Machine-learning estimates, not calculations

When the Re(0001)/LiF(001) (rock salt structure) interface is calculated with ML-estimated r²SCAN+rVV10 (remark: this method failed a lab check: a work of adhesion's change between two substrates), the work of separation is 0.37 J/m².
We ran ML-estimated r²SCAN+rVV10 on the Cr(110)/MoO$_3$(100) (molybdite structure) interface (remark: this method failed a lab check: a work of adhesion's change between two substrates) and found that its work of separation is 2.35 J/m².
When the cubic HfB$_{12}$(100)/cubic LaTe(100) interface is calculated with ML-estimated r²SCAN+rVV10, the work of separation is 2 J/m².
We ran ML-estimated r²SCAN+rVV10 on Fm-3m LiH(100) on P-1 Nb2Se9(001) and found that its work of separation is 0.3 J/m².
We ran ML-estimated r²SCAN+rVV10 on the β-KBiS$_2$(10$\bar{1}$4)/β-YSF(10$\bar{1}$0) interface and found that its work of separation is 0.45 J/m².
We ran ML-estimated r²SCAN+rVV10 on the L12 VIr$_3$(100)/tetragonal NbP(001) interface and found that its work of separation is 5.27 J/m².
We ran ML-estimated r²SCAN+rVV10 on the CsCl-type TbZn(110)/rhombohedral Al$_2$O$_3$(01$\bar{1}$2) interface (remark: this method failed a lab check: work of separation) and found that its work of separation is 1.65 J/m².
We ran ML-estimated r²SCAN+rVV10 on Fm-3m Rh(100) on Pm-3m Ca3PN(110) (remark: this method failed a lab check: work of separation) and found that its work of separation is 1.55 J/m².
We ran ML-estimated r²SCAN+rVV10 on the tetragonal AgAlS$_2$(101)/tetragonal AlGaAs$_2$(001) [zincblende (100)] interface and found that its work of separation is 0.92 J/m².
We ran ML-estimated r²SCAN+rVV10 on the hexagonal Ru(10$\bar{1}$0)/rhombohedral RbPrSe$_2$(10$\bar{1}$4) interface (remark: this method failed a lab check: work of separation) and found that its work of separation is 1.8 J/m².
We ran ML-estimated r²SCAN+rVV10 on the trigonal AgScSe$_2$(0001)/hexagonal CdSe(11$\bar{2}$0) interface and found that its work of separation is 0.71 J/m².
When Cmcm Ta3N5(001) on Fm-3m CaS(100) is calculated with ML-estimated r²SCAN+rVV10, the work of separation is 1.12 J/m².
When the Tl(0001)/Ta-terminated TaN(10$\bar{1}$1) (tungsten carbide structure) interface is calculated with ML-estimated r²SCAN+rVV10 (remark: this method has passed no lab check, and failed one on pairs that react), the work of separation is 2.11 J/m².
When the cubic FeRh(110)/β-PbF$_2$(111) interface is calculated with ML-estimated r²SCAN+rVV10 (remark: this method failed a lab check: work of separation), the work of separation is 1.08 J/m².
When P41212 MgAs4(100) on I-42m Cu2ZnGeSe4(001) is calculated with ML-estimated r²SCAN+rVV10, the work of separation is 0.72 J/m².
When P6/mmm ScB2(10-11) on Pnma NdScO3(100) is calculated with ML-estimated r²SCAN+rVV10 (remark: this method failed a lab check: work of separation), the work of separation is 1.88 J/m².